Estimates for ideal, clean interfaces

{"formula": "cubic V3Sb(110) with a cubic LaPd3(110) overlayer", "xc": "surrogate r2SCAN+rVV10", "work of separation [J/m²]": 4.2}
{"formula": "monoclinic As2Se3(010) with an antifluorite Na2Te(110) overlayer", "xc": "surrogate r2SCAN+rVV10", "work of separation [J/m²]": 0.3}
{"formula": "Rh(001) on N-ended Ta2N(11−21) (ε-Fe2N structure)", "xc": "surrogate r2SCAN+rVV10", "remark": "this method has passed no lab check, and failed one on pairs that react", "work of separation [J/m²]": 3.82}
{"formula": "monoclinic ZrTe3(001) with a hexagonal CuS(0001) overlayer", "xc": "surrogate r2SCAN+rVV10", "work of separation [J/m²]": 0.79}
{"formula": "orthorhombic Sr3As4(110) with a cubic HoTe(100) overlayer", "xc": "surrogate r2SCAN+rVV10", "remark": "this method failed a lab check: work of separation", "work of separation [J/m²]": 0.89}
{"formula": "tetragonal Ta4N5(001) with a tetragonal Hf2Si(001) overlayer", "xc": "surrogate r2SCAN+rVV10", "work of separation [J/m²]": 3.98}
{"formula": "orthorhombic Ag2SO4(001) with a matlockite-type PbBrF(001) overlayer", "xc": "surrogate r2SCAN+rVV10", "work of separation [J/m²]": 0.42}
{"formula": "Im-3m Fe(111) on I4/m Ti5Se4(110)", "xc": "surrogate r2SCAN+rVV10", "work of separation [J/m²]": 1.95}
{"formula": "hexagonal Co(0001) with a hexagonal Cr2AlC(10-10) overlayer", "xc": "surrogate r2SCAN+rVV10", "work of separation [J/m²]": 2.72}
{"formula": "Pm-3m TbHg(110) on P-4m2 CdZnTe2(112) [zincblende (110)]", "xc": "surrogate r2SCAN+rVV10", "remark": "this method failed a lab check: work of separation", "work of separation [J/m²]": 1.37}
{"formula": "fcc Cu(100) with an AuCu3-type TmIn3(100) overlayer", "xc": "surrogate r2SCAN+rVV10", "work of separation [J/m²]": 2.55}
{"formula": "cation-ordered rock-salt Li3NbO4(100) with a cubic Ir(100) overlayer", "xc": "surrogate r2SCAN+rVV10", "remark": "this method failed a lab check: work of separation", "work of separation [J/m²]": 1}
{"formula": "perovskite YScO3(100) with a cubic Gd2O3(110) overlayer", "xc": "surrogate r2SCAN+rVV10", "work of separation [J/m²]": 1.96}
{"formula": "C15 MgCu2(110) with a C40 NbGe2(10-10) overlayer", "xc": "surrogate r2SCAN+rVV10", "work of separation [J/m²]": 3.14}
{"formula": "kesterite Cu2ZnSnS4(100) with a L12 VRh3(110) overlayer", "xc": "surrogate r2SCAN+rVV10", "remark": "this method failed a lab check: work of separation", "work of separation [J/m²]": 2.67}
{"formula": "Ta(110) on TaN(10−10) (tungsten carbide structure)", "xc": "surrogate r2SCAN+rVV10", "remark": "this method has passed no lab check, and failed one on pairs that react", "work of separation [J/m²]": 4.15}